formula; theory; remark; hole barrier from the first layer into the second [eV]
Hg0.5Mg0.5S/Zn0.375Mg0.625S0.4375Se0.5625 on Ge(001); ML-HSE06+SOC; this method failed a lab check; 0.11
interface of MgSe0.8125S0.1875 with GaAs, strained to In0.75Al0.25As (001); ML-HSE06+SOC; this method failed a lab check; -1.99
interface of Ge0.84375Si0.15625 with InP0.8125As0.1875, strained to InAs (001); ML-HSE06+SOC; this method failed a lab check; 0.88
Al0.875Ga0.125As/ZnSe0.8125Te0.1875 on Si0.59375Ge0.40625(001); ML-HSE06+SOC; this method failed a lab check; 0.16
interface of Cd0.5625Zn0.4375Se with In0.5Al0.25Ga0.25As, strained to InP (001); ML-HSE06+SOC; this method failed a lab check; -0.71
MgS0.5625Te0.4375/Zn0.4375Mg0.5625Te on CdTe(110); ML-HSE06+SOC; this method failed a lab check; -0.41
GaAs/Al0.375Ga0.625As on GaSb(001); ML-HSE06+SOC; this method failed a lab check; 0.19
Zn0.375Cd0.625Se/In0.75Ga0.25As on In0.625Al0.375As(001); ML-HSE06+SOC; this method failed a lab check; -0.83
interface of Ga0.0625Al0.9375As with Ga0.4375Al0.5625P, strained to GaP (001); ML-HSE06+SOC; this method failed a lab check; 0.49
interface of In0.5Al0.1875Ga0.3125As with ZnSe, strained to GaAs0.375Sb0.625 (001); ML-HSE06+SOC; this method failed a lab check; 0.61
interface of Al0.0625In0.9375P with Al0.5In0.5As, strained to GaAs (001); ML-HSE06+SOC; this method failed a lab check; -0.25
interface of Al0.75Ga0.25As0.4375P0.5625 with In0.125Al0.625Ga0.25As0.4375Sb0.5625, strained to GaAs (001); ML-HSE06+SOC; this method failed a lab check; -1.12
interface of Ga0.875In0.125As with Zn0.5Hg0.5S, strained to AlP0.5Sb0.5 (001); ML-HSE06+SOC; this method failed a lab check; 0.91
interface of Zn0.875Mg0.125O with Al0.875In0.125N, strained to Mg0.125Zn0.875O (0001); ML-HSE06+SOC; this method failed a lab check; 0.35
In0.1875Al0.8125As0.6875P0.3125/MgS on GaAs(001); ML-HSE06+SOC; this method failed a lab check; 2.23
interface of Al0.6875In0.3125Sb with Al0.6875In0.3125As, strained to AlAs0.125Sb0.875 (001); ML-HSE06+SOC; this method failed a lab check; 0.57
interface of Ga0.1875In0.8125As with AlSb, strained to In0.0625Al0.9375As0.5P0.5 (001); ML-HSE06+SOC; this method failed a lab check; -0.42
In0.4375Ga0.5625P/In0.0625Al0.5625Ga0.375As0.375Sb0.625 on InP(001); ML-HSE06+SOC; this method failed a lab check; -0.55
interface of Ga0.4375In0.5625As with In0.25Al0.0625Ga0.6875As0.75Sb0.25, strained to In0.625Ga0.375P (001); ML-HSE06+SOC; this method failed a lab check; -0.24
interface of Ga0.25In0.75As with Al0.4375Ga0.5625As0.25Sb0.75, strained to GaAs (001); ML-HSE06+SOC; this method failed a lab check; -0.48
InAs0.1875P0.8125/InP on GaAs0.75Sb0.25(001); ML-HSE06+SOC; this method failed a lab check; 0.15
interface of Si0.5625Ge0.3125Sn0.125 with Si, strained to Si0.78125Ge0.21875 (001); ML-HSE06+SOC; this method failed a lab check; 0.65
interface of Ga0.625In0.375As with AlP0.125As0.875, strained to GaAs (110); ML-HSE06+SOC; this method failed a lab check; 0.81
GaAs/In0.25Ga0.75As0.375P0.625 on GaSb(001); ML-HSE06+SOC; this method failed a lab check; 0.18
interface of Hg0.5625Cd0.4375S0.125Se0.875 with InAs, strained to InAs (110); ML-HSE06+SOC; this method failed a lab check; -0.37
Si0.09375Ge0.90625/GaAs0.75P0.25 on AlAs0.8125Sb0.1875(001); ML-HSE06+SOC; this method failed a lab check; 0.54
interface of GaP0.9375As0.0625 with Al0.6875Ga0.3125As0.4375P0.5625, strained to GaAs (001); ML-HSE06+SOC; this method failed a lab check; 0.31
In0.125Ga0.875As0.8125Sb0.1875/In0.5625Ga0.4375As on In0.625Al0.375As(001); ML-HSE06+SOC; this method failed a lab check; 0.26
Al0.0625Ga0.9375As/In0.375Al0.625P on AlAs0.25P0.75(001); ML-HSE06+SOC; this method failed a lab check; 0.86
interface of AlAs with GaP0.0625As0.9375, strained to Ge (110); ML-HSE06+SOC; this method failed a lab check; -0.57
interface of In0.1875Al0.75Ga0.0625As with Ga0.3125In0.6875P, strained to GaAs (001); ML-HSE06+SOC; this method failed a lab check; 0.08
interface of GaP0.875As0.125 with Zn0.6875Mg0.3125S0.0625Se0.9375, strained to Ge (110); ML-HSE06+SOC; this method failed a lab check; 0.93